# Values estimated by a neural network for possibly hypothetical materials

ML-r²SCAN+rVV10 with HSE06 band edges gives P4/mmm MnGa(001) on Pca21 HfO2(100) (remark: this method failed a lab check) a Schottky barrier height for electrons of 1.51 eV. ML-r2SCAN meta-GGA gives the indium–vanadium anti-site defect pair in monoclinic indium vanadate (#13) (charge: 0) a swap energy ΔE_swap for two nearby atoms of 1.38 eV. ML-r²SCAN+rVV10 gives amorphous Sb19S42Te21Se18 (remark: a learned potential made the glass) an E of 18.0 GPa. ML-HSE06 hybrid DFT gives orthorhombic Hf2TeO6 (#60) a total (electronic + ionic) dielectric constant of 25.0. ML-DFT (PBEsol) gives orthorhombic W3TcV8Mn10Ta2 (#59) an intrinsic resistivity at 300 K of 33.8 uOhm cm. ML-r²SCAN with HSE06's shift gives amorphous Nb55Ni25Al20 oxide (remark: a learned potential made the glass; this method failed a lab check) an estimated Tauc band gap of 4.18 eV. ML-r2SCAN meta-GGA predicts that cubic Y3Sn2P3Rh5 (#198) has a heat of formation of -1.08 eV/atom. ML-HSE06 with spin–orbit coupling gives GaP0.1875As0.8125/Al0.75Ga0.25P0.6875Sb0.3125 grown on In0.125Ga0.875As(001) (remark: this method failed a lab check) a conduction band offset (Al0.75Ga0.25P0.6875Sb0.3125 relative to GaAs0.8125P0.1875) of 0.01 eV. ML-r2SCAN meta-GGA gives (Lu,Mg)O_x-inserted amorphous SiO2/HfO2 (inserted cations: 75% Lu, 25% Mg) (remark: a learned potential made the glass; this method failed a lab check; the HfO2 is largely crystalline) a threshold voltage shift ΔV_th of -0.264 V. ML-r2SCAN meta-GGA gives Sr2CaNpO6 (P21/c) a total (electronic + ionic) dielectric constant of 14.5. ML-r2SCAN meta-GGA gives the (10-12) surface of BaZnO2 (P3121) an IP of 4.15 eV. ML-r2SCAN meta-GGA gives the orthorhombic Al4Co2HfSc(001) surface (#38) a workfunction of 3.51 eV. ML-r²SCAN+U predicts that monoclinic In4Tm9Pr3O24 (#4) has a heat of formation of -3.43 eV/atom. ML-r²SCAN+rVV10 with HSE06 band edges predicts that Fm-3m Au(100) on Pna21 CdP2(110), fit 3 (remark: this method failed a lab check) has a Schottky barrier height for electrons of 1.22 eV. ML-r²SCAN+rVV10 with HSE06 band edges gives BaS(100) grown on KI(110) a valence band offset (BaS relative to KI) of 0.78 eV. ML-r²SCAN+rVV10 with HSE06 band edges predicts that BaZrO3(100) grown on BaSnF6(11-20) has a valence band offset (BaZrO3 relative to BaSnF6) of 4.24 eV.